Surrogate-model predictions

Formula & Theory & Remark & Work of interfacial separation [J/m2] \\
\hline
Nb$_{3}$Al$_{2}$C(100)/Nb$_{2}$O$_{5}$(111) interface & surrogate r2SCAN+rVV10 & this method failed a lab check: work of separation & 2.85 \\
Pmmn RuB2(110) on P63/mmc Ru(10-10) & surrogate r2SCAN+rVV10 & - & 4.49 \\
I41/amd MoB(001) on Pm-3m RuAl(100) & surrogate r2SCAN+rVV10 & - & 6.66 \\
YNi$_{2}$(111)/Ti$_{5}$Si$_{3}$(0001) interface & surrogate r2SCAN+rVV10 & - & 3.55 \\
PdGa(110)/SrCN$_{2}$(01$\bar{1}$2) interface & surrogate r2SCAN+rVV10 & this method failed a lab check: work of separation & 0.76 \\
Bi(01$\bar{1}$5)/bcc W(110) interface & surrogate r2SCAN+rVV10 & - & 2.38 \\
MgF$_{2}$(100)/FeSi(110) interface & surrogate r2SCAN+rVV10 & - & 0.4 \\
Pd(110)/HfRu(110) interface & surrogate r2SCAN+rVV10 & - & 4.55 \\